ML-r²SCAN with HSE06 band edges gives O_F in rhombohedral potassium hexafluoroarsenate(V) (KAsF6) (space group R-3m) (remark: further charges may be stable) an acceptor ionization energy (0/-) of 4.83 eV.